Estimated by a model fitted to DFT

P4/mbm Mo3B2 (110)/Pnma IrSi (010) junction by surrogate r²SCAN+rVV10 → work of separation per unit area 4.4 J/m²